{"compound": "junction between GaAs and In0.3125Al0.0625Ga0.625As0.75P0.25 on GaAs(001)", "method": "ML-HSE06 + spin-orbit coupling", "remark": "this method failed a lab check", "barrier height for holes going from GaAs to In0.3125Al0.0625Ga0.625As0.75P0.25 [eV]": 0.04}
{"compound": "orthorhombic LaNbO2(SeO3)2", "space_group": "#39", "system": "(110) surface plane, from the bulk band edges", "method": "ML-HSE06", "ionization potential (IP) [eV]": 7.76}
{"compound": "Cu3Au(111) on La2SiO5(−101) (X1 oxyorthosilicate structure)", "method": "ML-r2SCAN+rVV10 with HSE06 band edges", "Φ_Bn [eV]": 3.01}
{"compound": "orthorhombic ZnSn2O5", "space_group": "#63", "system": "Zn monovacancy, optimal growth conditions for forming the defect", "method": "ML-r2SCAN with HSE06 band edges", "remark": "further charges may be stable", "formation energy with the Fermi level at midgap [eV]": 3.25}
{"compound": "triclinic Cs7RbCd8O12", "space_group": "#2", "method": "ML-r2SCANh", "E_form [eV/atom]": -1.24}
{"compound": "hexagonal AcAu4Zn6", "space_group": "#187", "system": "(20-21) surface plane", "method": "ML-r2SCAN", "work function Φ [eV]": 3.88}
{"compound": "bilayer VSe2Cl2 (space group 12)", "method": "ML-r2SCAN+rVV10", "remark": "this method failed a lab check", "reversible work of separation per unit interface area [J/m²]": 0.232}
{"compound": "amorphous Ti0.75Ge0.07As0.18", "method": "ML-r2SCAN with HSE06's shift", "remark": "a learned potential made the glass; this method failed a lab check", "predicted E_Tauc [eV]": 2.94}